Estimated by a model fitted to DFT

We ran ML-r2SCAN+rVV10 on Pm-3n Nb3Sn(100) on Fm-3m Ir(100) and found that its work per unit area to separate the interface into two free surfaces is 5.8 J/m².
When the L12 VRh3(100)/cubic Laves phase ZrW2(111) interface is calculated with ML-r2SCAN+rVV10, the work per unit area to separate the interface into two free surfaces is 5.8 J/m².
When the α-Al(110)/orthorhombic ZrGeTe4(010) interface is calculated with ML-r2SCAN+rVV10 (remark: this method failed a lab check: work of separation), the work per unit area to separate the interface into two free surfaces is 0.5 J/m².
When the tetragonal Nb4O5(100)/C15 MgCu2(100) interface is calculated with ML-r2SCAN+rVV10, the work per unit area to separate the interface into two free surfaces is 2.8 J/m².
When Au(001) on top of Y-terminated YB2(0001) (aluminium diboride structure) is calculated with ML-r2SCAN+rVV10 (remark: this method has passed no lab check, and failed one on pairs that react), the reversible work per unit area to separate the interface into two free surfaces is 3.5 J/m².
When the Td-TaIrTe4(001)/bcc K(111) interface is calculated with ML-r2SCAN+rVV10, the work per unit area to separate the interface into two free surfaces is 0.8 J/m².
We ran ML-r2SCAN+rVV10 on Cmcm CsCuO(100) on Pnma LaYO3(001) and found that its work per unit area to separate the interface into two free surfaces is 0.8 J/m².
When Fd-3m SrPd2(111) on Fm-3m HgF2(100) is calculated with ML-r2SCAN+rVV10 (remark: this method failed a lab check: work of separation), the work per unit area to separate the interface into two free surfaces is 3 J/m².
We ran ML-r2SCAN+rVV10 on the TiO2(101) [P42/mnm]/chalcopyrite CuAlTe2(110) interface and found that its work per unit area to separate the interface into two free surfaces is 0.6 J/m².
We ran ML-r2SCAN+rVV10 on Pm-3m ScAl3(100) on Cmcm BaPd(010) and found that its work per unit area to separate the interface into two free surfaces is 1.2 J/m².
When the hexagonal Pd2Si(10-10)/bcc Ra(110) interface is calculated with ML-r2SCAN+rVV10, the work per unit area to separate the interface into two free surfaces is 2 J/m².
When the cubic ScPt3(110)/anti-ThCr2Si2-type Gd2BiO2(001) interface is calculated with ML-r2SCAN+rVV10, the work per unit area to separate the interface into two free surfaces is 3.8 J/m².
We ran ML-r2SCAN+rVV10 on P-3m1 TiSe2(0001) on P63/mmc NiAs(10-11) and found that its work per unit area to separate the interface into two free surfaces is 1 J/m².
We ran ML-r2SCAN+rVV10 on Im-3m Fe(111) on P63/mmc Lu(0001) and found that its work per unit area to separate the interface into two free surfaces is 4 J/m².
We ran ML-r2SCAN+rVV10 on the tetragonal SrMoO4(001)/fluorite-type HgF2(100) interface and found that its work per unit area to separate the interface into two free surfaces is 1.4 J/m².
When C2/m AlNbO4(110) on P3121 Te(10-10) is calculated with ML-r2SCAN+rVV10, the work per unit area to separate the interface into two free surfaces is 0.4 J/m².
We ran ML-r2SCAN+rVV10 on the tetragonal NbP(101)/orthorhombic AuSn4(001) interface and found that its work per unit area to separate the interface into two free surfaces is 1.9 J/m².
We ran ML-r2SCAN+rVV10 on Pm-3m HoMg(100) on I4/mcm Ta2B(101) and found that its work per unit area to separate the interface into two free surfaces is 3.4 J/m².
When Au(111) on Ti-ended Ti5Si3(10−11) (Mn5Si3 structure) is calculated with ML-r2SCAN+rVV10 (remark: this method has passed no lab check, and failed one on pairs that react), the reversible work per unit area to separate the interface into two free surfaces is 3.2 J/m².
We ran ML-r2SCAN+rVV10 on the cubic Laves phase YPt2(100)/cubic Cu3NbS4(100) interface (remark: this method failed a lab check: work of separation) and found that its work per unit area to separate the interface into two free surfaces is 2 J/m².
When the tetragonal BiOF(001)/monoclinic ZnSiO3(110) interface is calculated with ML-r2SCAN+rVV10, the work per unit area to separate the interface into two free surfaces is 0.6 J/m².
When P21/m Ir4Si5(001) on Fm-3m SnF3(100) is calculated with ML-r2SCAN+rVV10 (remark: this method failed a lab check: work of separation), the work per unit area to separate the interface into two free surfaces is 0.9 J/m².
We ran ML-r2SCAN+rVV10 on the MoSi2-type TaNi2(001)/cubic HfN(100) interface and found that its work per unit area to separate the interface into two free surfaces is 4.2 J/m².
We ran ML-r2SCAN+rVV10 on the orthorhombic GdAlO3(001)/orthorhombic LaCrO3(001) interface and found that its work per unit area to separate the interface into two free surfaces is 3.4 J/m².
When the bcc K(110)/cubic ZnS(110) interface is calculated with ML-r2SCAN+rVV10 (remark: this method failed a lab check: work of separation), the work per unit area to separate the interface into two free surfaces is 0.5 J/m².
When the orthorhombic Ca2SnO4(010)/tetragonal BaTiO3(110) interface is calculated with ML-r2SCAN+rVV10, the work per unit area to separate the interface into two free surfaces is 1.9 J/m².
We ran ML-r2SCAN+rVV10 on Pm-3m SmRh(111) on I222 Ag2BaSnS4(100) (remark: this method failed a lab check: work of separation) and found that its work per unit area to separate the interface into two free surfaces is 2.3 J/m².
We ran ML-r2SCAN+rVV10 on Ir(001) on Ni2Si(100) (Co2Si structure) (remark: this method has passed no lab check, and failed one on pairs that react) and found that its reversible work per unit area to separate the interface into two free surfaces is 4.6 J/m².
When the tetragonal Ti2N(110)/cubic Laves phase YPt2(110) interface is calculated with ML-r2SCAN+rVV10, the work per unit area to separate the interface into two free surfaces is 4.1 J/m².
When P63/mmc Ti2AlN(0001) on P63/mmc Tl(10-10) is calculated with ML-r2SCAN+rVV10, the work per unit area to separate the interface into two free surfaces is 2.4 J/m².
We ran ML-r2SCAN+rVV10 on P63/mmc Dy(10-10) on Pm-3m NdCd(111) and found that its work per unit area to separate the interface into two free surfaces is 2.2 J/m².
When Bi(0001) on top of Ta2C(0001) (anti-CdI2 structure) is calculated with ML-r2SCAN+rVV10 (remark: this method has passed no lab check, and failed one on pairs that react), the reversible work per unit area to separate the interface into two free surfaces is 2 J/m².